ML estimates for known or invented materials (not simulated directly)

Formula  Symmetry  Theory  Result
NpRb2KCl6  No. 146  ML-r²SCAN+rVV10 shifted to the HSE06 gap  index of refraction at 589 nm for light polarized perpendicular to the c-axis 1.6
Ca$_2$MgIn$_8$  P4/mmm  ML-r2SCAN meta-GGA  L* value 92
Cu$_3$NbSe$_4$(110) deposited on orthorhombic CsPbBr$_3$(010)  -  ML-r²SCAN+rVV10  shortest film–substrate distance 2.3 angstrom
cesium nickel trichloride (CsNiCl$_3$)  Pm-3m  ML-HSE06 hybrid DFT  electronic polarizability 13 Å³ per formula unit
potassium sulphite (K$_2$SO$_3$)  P-3  ML-r2SCAN meta-GGA  E$_{CB2}$ − E$_{CB1}$ 0.3 eV
Sr$_{16}$MoTe$_7$O$_{40}$  P-1  ML-r²SCANh  ρ 5.6 g/cc
MgIn$_2$SnN$_4$  I-42m  ML-r²SCANh  ρ 6.0 g/cc
Al$_3$Ag$_4$  I4/mmm  ML-r2SCAN meta-GGA  net magnetic moment μ 0.00 μB per atom
ScFe2AlW4  Pmmm  ML-r2SCAN meta-GGA  modulus of the electron spin polarization P(E$_F$) 0 %
CaPt2Sn2  P4/nmm  ML-r²SCAN+rVV10  opaque-surface solar absorptance α$_{sol}$ 35 %
Ba$_6$Co$_5$O$_{15}$  P1  ML-r²SCAN+U and HSE06  maximum thickness-mode electromechanical coupling coefficient k_t² 0.3 %
Mn$_2$MgGeO$_6$  P2$_1$/c  ML-r2SCAN meta-GGA  average speed of sound 4.8 km/s